Values estimated by a neural network for known or invented materials (not calculations).

Within ML-r2SCAN with HSE06 band edges, Si (110) with a TiIr overlayer, with interfacial Sc (remark: this method failed a lab check) is found to have a ΦBn of 0.4 eV.

Within ML-r2SCAN+rVV10, ordered Sr2.5Ca2.5AlBiAs (space group #62) is found to have a K0 of 35 GPa.

amorphous Nb64Na30Fe6 was studied in ML-r2SCAN (remark: a learned potential made the glass; the modulus is about 15% above a fully relaxed glass's), where its modulus of elasticity in tension equals 43 GPa.

K3PrV2O8 (space group I-4m2) was studied in ML-HSE06 (remark: 4f levels left out), where its predicted energy band gap equals 5.1 eV.

(Al,Po)Ox-inserted amorphous SiO2/HfO2 (inserted cations: 75% Al, 25% Po) was studied in ML-r2SCAN (remark: a learned potential made the glass; this method failed a lab check; the HfO2 is largely crystalline), where its ΔVT equals -0.40 V.

Fe(110) on ZrSiO4(101) (zircon structure) was studied in ML-r2SCAN+rVV10 with HSE06 band edges, where its ΦBn equals 2.5 eV.

Within ML-r2SCAN+rVV10, amorphous In0.76Hf0.13Ga0.11O1.57 (remark: a learned potential made the glass) is found to have a density ρ of 7.1 g/cm^3.

Within ML-r2SCAN, Np10Ge3Te3 (space group P-62m) is found to have a plasma frequency of 1.8 eV.

Within ML-HSE06, Ag9Ge2O8(IO3) (space group #1) is found to have a predicted energy band gap of 1.0 eV.

An isolated Pt solute atom in Nb was studied in ML-r2SCAN, where its enthalpy of solution from the pure element equals -1.9 eV.

Within ML-r2SCAN, Ca5Al2In10Bi3 (space group #140) is found to have a plasma frequency of 3.1 eV.

Vanadium substituting for Ge in Ge3O3N2 (space group #55) was studied in ML-r2SCAN with HSE06 band edges (remark: further charges may be stable), where its (+1/0) level relative to the valence band maximum equals 1.8 eV.

K3TlCe2Se6 (space group C2/m) was studied in ML-r2SCAN+rVV10, where its K0 equals 33 GPa.

Within ML-r2SCAN+rVV10, amorphous Si0.63Al0.2Y0.17O1.81 (remark: a learned potential made the glass) is found to have a formation energy per atom of -3.2 eV per atom.

Sr3Cu2Cd2Sb4 (space group #164) was studied in ML-HSE06, where its predicted energy band gap equals 0.4 eV.

Within ML-r2SCAN+rVV10, amorphous Se0.48Ge0.38La0.14 (remark: a learned potential made the glass) is found to have a modulus of elasticity in tension of 35 GPa.